Estimated by a model fitted to DFT

compound; symmetry; system; method; remark; (2-/3-) charge transition level above the VBM [eV]
monoclinic HfO2; P21/c; pair made of a substitutional silicon impurity at the oxygen site and a vanadium interstitial defect; ML-estimated HSE06; shallow levels aren't counted; 5.32